Output of a DFT surrogate for possibly hypothetical materials.

[ML-r²SCAN with hybrid band edges] GaN channel with an In0.7Ti0.3Te1.65 dielectric (remark: a learned potential made the glass; this method failed a lab check): electron barrier from GaN into In0.7Ti0.3Te1.65 = 0.83 eV
[ML-HSE06 + SOC] interface of In0.4375Al0.3125Ga0.25As with In0.125Ga0.875As0.6875Sb0.3125 grown on In0.375Al0.625As(001) (remark: this method failed a lab check): hole barrier from In0.4375Al0.3125Ga0.25As into In0.125Ga0.875As0.6875Sb0.3125 = -0.50 eV
[ML-r²SCAN] GdCrO3 (space group P63cm), neutral O vacancy (V_O), oxygen-rich environment: formation enthalpy = 5.34 eV
[ML-r²SCAN+rVV10] K3B4H15 (space group Fm-3m) (remark: without LO-TO splitting): highest optical phonon frequency at Γ = 2623 1/cm
[ML-r²SCAN+rVV10 with HSE06 band edges] SrYAgTe3 (space group P21/m), F incorporated on the Te sublattice (F_Te) (remark: further charges may be stable): (+1/0) donor level above the valence band = 1.16 eV
[ML-r²SCAN] Cu6GaSi (space group P-6m2): bulk modulus B = 156 GPa
[ML-r²SCAN] CrSiB (001) surface (space group Fmmm): specific surface energy = 2.28 J/m2
[ML-HSE06 + SOC] interface of Al0.4375Ga0.5625N with In0.0625Al0.3125Ga0.625N grown on GaN(10−10) (remark: this method failed a lab check): hole barrier from Al0.4375Ga0.5625N into In0.0625Al0.3125Ga0.625N = -0.12 eV